These calculated values have been blurred a little, so none is exact.

What does approximate DFT-HSE06 give for the interfacial segregation energy relative to bulk GaN of Al incorporated on Ga or In sites at the In0.25Ga0.75N/GaN(0001) heterojunction interface (2.85×10¹⁴ per cm²)? about -0.08 eV.
This section concerns the TaN(110)/monolayer MoS2 junction, whose unrelaxed interfacial cleavage energy in approximate r2SCAN+rVV10 is 1.3 J/m2.
For the (0/-) CTL above the VBM of the Ni-S pair (Ni(i)–S(Si)) in silicon (remark: S_Si–Ni_i(-1) has rearranged away from the named sites), approximate DFT-HSE06 yields about 0.71 eV.
Based on approximate DFT-HSE06, the interfacial segregation energy relative to bulk GaAs for Zn incorporated on Ga or In sites at the In0.25Ga0.75As/GaAs(001) heterojunction interface (1.56×10¹⁴ per cm²) is estimated at about -0.12 eV.
As for MoTe2 on BiTeI (remark: unreliable, as it has next to no gap; this method failed a lab check: barrier for holes), the valence band discontinuity ΔEv (positive if higher in BiTeI) with approximate r2SCAN+rVV10 with HSE06 band edges comes out at about -1.54 eV.
In the case of Cu migration by the interstitial mechanism in In2O3 (Ia-3, bixbyite, charge +2, unpaired electrons: 1), the ΔEm for 3D migration from approximate DFT-HSE06 is about 0.33 eV.
The approximate DFT-r2SCAN result for the Em (3D, upper bound) of P migration by the interstitial mechanism in BeO (P63mc, wurtzite, charge +5) (remark: In r2SCAN another form that isn't compact lies up to 0.1 eV below the one that the barrier counts from) is about 4.02 eV.
Here the metastable (4+/3+) CTL below the CBM for the Nb-Cl pair (NbZr–ClO) in monoclinic zirconium dioxide (P21/c) is given by approximate DFT-HSE06 as about 4.72 eV.
If approximate r2SCAN with HSE06 band edges is used for a film of HfRu on 4H-SiC(0001) (remark: this method failed its lab check), the resulting p-SBH is 1.47 eV.
Approximate DFT-r2SCAN interfacial segregation energy relative to bulk Si0.25Ge0.75 for substitutional Se on Ge or Si sites at the Ge/Si0.25Ge0.75(001) interface (0.79×10¹⁴ per cm²) (remark: the alloy is an ordered stand-in): about 0.01 eV.
Based on approximate HSE06+SOC, the valence band discontinuity ΔEv (positive if higher in AlAs) for the junction between AlAs and AlAs0.8125P0.1875, strained to AlP0.6875Sb0.3125 (001) is estimated at -0.1 eV.
Approximate DFT-HSE06 puts the metastable (2+/+) CTL above the VBM for C on O's site next to interstitial H in monoclinic ZrO2 (P21/c) at about 3.34 eV.
For the E_bind (isolated defects minus complex) for neutral pair from neutral constituents of the H-Y pair (H(i)–Y(Al)) in sapphire (aluminum oxide), approximate DFT-HSE06 yields about 0.55 eV.
We consider the Cu–vacancy pair moving on the Cd sublattice in cadmium telluride (-2 charge state, unpaired electrons: 1), for which the approximate DFT-HSE06 ΔEm for 3D migration is about 1.2 eV.
The table lists the approximate DFT-HSE06 E_bind (isolated defects minus complex) for neutral pair from neutral constituents for Ge on Si's site next to interstitial Ni in diamond cubic Si (Fd-3m) (remark: Ge_Si–Ni_i(0) is lower with its parts further apart) as -0.29 eV.
Within the approximate r2SCAN+rVV10 approximation, the work of interfacial separation for C2/m Al2O3(100) on Pna21 ZnCl2(010) takes the value 0.10 J/m2.
Here the (0/-) CTL above the VBM for the vacancy-N pair (VO–NO) in orthorhombic disilicon dinitride oxide (Cmc21) is given by approximate PBE0 as about 2.65 eV.
For the 2D heterostructure PtTe2/PtSe2 (remark: this method failed a lab check: barrier for holes), the valence band discontinuity ΔEv (positive if higher in PtSe2) at the approximate r2SCAN+rVV10 with HSE06 band edges level of theory is about -1.05 eV.
